Neural-network predictions for real and hypothetical materials (not simulated directly)

[ML-r2SCAN with hybrid band edges] Sc0.7Y0.3O0.91As0.39/MoSe2 monolayer heterojunction (remark: a learned potential made the glass; this method failed a lab check): electron barrier = 2.09 eV
[ML-r2SCAN with hybrid band edges] Pr0.9Sc0.1O1.5/WS2 monolayer heterojunction (remark: a learned potential made the glass; this method failed a lab check; 4f levels left out): electron barrier = 3.26 eV
[ML-r2SCAN with hybrid band edges] amorphous TmAlO3 on 4H-SiC (remark: a learned potential made the glass; this method failed a lab check; 4f levels left out): electron barrier = 0.68 eV
[ML-r2SCAN with hybrid band edges] Al0.7Hf0.3O1.2N0.3/3C-SiC heterojunction (remark: a learned potential made the glass; this method failed a lab check): electron barrier = 2.19 eV